compound  symmetry  functional  width of the widest forbidden frequency range between phonon bands [1/cm]
BeSiP2  P-4m2  ML-r²SCAN+rVV10  64